Learned estimates of DFT results for possibly hypothetical materials (not calculations)

[ML-r2SCAN meta-GGA] a-SiO2/(Tc,Sc)Ox/a-HfO2 (Tc:Sc = 75:25 in the interlayer) (remark: a learned potential made the glass; this method failed a lab check; the HfO2 is largely crystalline): threshold shift = -0.186 V
[ML-r2SCAN meta-GGA] a-SiO2/(Ag,V)Ox/a-HfO2 (Ag:V = 75:25 in the interlayer) (remark: a learned potential made the glass; this method failed a lab check; the HfO2 is largely crystalline): threshold shift = -0.843 V
[ML-r2SCAN meta-GGA] amorphous SiO2/HfO2 with an oxide layer of 50% P and 50% Pr (remark: a learned potential made the glass; this method failed a lab check; the HfO2 is largely crystalline): threshold shift = -0.465 V
[ML-r2SCAN meta-GGA] a-SiO2/(Ca,Cs)Ox/a-HfO2 (Ca:Cs = 75:25 in the interlayer) (remark: a learned potential made the glass; this method failed a lab check; the HfO2 is largely crystalline): threshold shift = -1.199 V
[ML-r2SCAN meta-GGA] a-SiO2/(Zr,Ac)Ox/a-HfO2 (Zr:Ac = 75:25 in the interlayer) (remark: a learned potential made the glass; this method failed a lab check; the HfO2 is largely crystalline): threshold shift = -0.268 V
[ML-r2SCAN meta-GGA] amorphous SiO2/HfO2 with an oxide layer of 75% Yb and 25% Ta (remark: a learned potential made the glass; this method failed a lab check; the HfO2 is largely crystalline): threshold shift = -0.171 V
[ML-r2SCAN meta-GGA] a-SiO2/(Al,Na)Ox/a-HfO2 (Al:Na = 75:25 in the interlayer) (remark: a learned potential made the glass; this method failed a lab check; the HfO2 is largely crystalline): threshold shift = -0.460 V
[ML-r2SCAN meta-GGA] a-SiO2/(Gd,Eu)Ox/a-HfO2 (Gd:Eu = 75:25 in the interlayer) (remark: a learned potential made the glass; this method failed a lab check; the HfO2 is largely crystalline): threshold shift = -0.451 V